Compound; Symmetry; Functional; E(VB) − E(VB−1) in the spin channel of the valence-band maximum [eV]
Rb2IrF6; P-3m1; ML-r2SCAN; 0.00
Cs2VBr5Cl; I4mm; ML-r²SCAN+U; 0.02
MnZr2O6; P3m1; ML-r²SCAN+U; 0.02
Cs3VOF5; I4mm; ML-r²SCAN+U; 2.15
Na2NiCrF7; Pnma; ML-r²SCAN+U; 0.00
NpSe2Br2; C2/m; ML-r²SCAN+rVV10; 0.04
CsCr3CuO8; P-1; ML-r²SCAN+U; 0.12
Gd2W4O15; P-1; ML-r2SCAN; 0.00
FrK2CoO2; I4/mmm; ML-r2SCAN; 0.01
BaNi3Si4O12; C2; ML-r²SCAN+U; 0.02
CsOsH2Cl8; Pca21; ML-r²SCAN+rVV10; 0.00
KCa2CoF8; P2/m; ML-r²SCAN+U; 0.04
Rb2Ni3F8; C2/m; ML-r²SCAN+U; 0.02
Mn9CoCuO21; C222; ML-r²SCAN+U+rVV10; 0.23
Fe3As4O6Tl6; Cm; ML-r2SCAN; 0.19
Cs4MnO4; C2/m; ML-r2SCAN; 0.38
Na2SrCoV2O8; C2/c; ML-r²SCAN+U; 0.02
BaZnVF7; P21/c; ML-r²SCAN+U; 0.00
KCr3Se3; P63/m; ML-r2SCAN; 0.00
HfVPt2Sn2; Pmn21; ML-r2SCAN; 0.01
NaCoBiF6; P-31c; ML-r²SCAN+U; 0.00
Mn3VSb2(PO4)6; R3; ML-r²SCAN+U; 0.05
CsMnZrF7; Cmcm; ML-r²SCAN+U; 0.00
Ba4Na3Fe2SbO11; P21; ML-r²SCAN+U; 0.00
Ba2MnSnO6; P-3m1; ML-r²SCAN+U; 0.02
Rb2CoF5; C2/c; ML-r2SCAN; 0.01
CrBr2Cl; C2/m; ML-r²SCAN+U+rVV10; 0.11
Pb3V4O3F19; Cc; ML-r²SCAN+U; 0.02
VFe2PO8; P21/m; ML-r²SCAN+U; 0.01
Rb3Na5CeCr3F20; P-1; ML-r²SCAN+rVV10; 0.97
Mg4MnTe5; P3m1; ML-r²SCAN+rVV10; 0.01
La4Co3RuO12; P-1; ML-r²SCAN+U; 0.05